Learned estimates of DFT results (not simulated directly)

ML-r2SCAN+rVV10 with HSE06 band edges run on monolayer GaTe on ZrTe2 (remark: this method failed a lab check) finished: electron barrier = 1.38 eV
ML-r2SCAN+rVV10 with HSE06 band edges run on monolayer α-In2Se3 (octahedral In down) on Ti2CCl2 (remark: this method failed a lab check) finished: electron barrier = -0.15 eV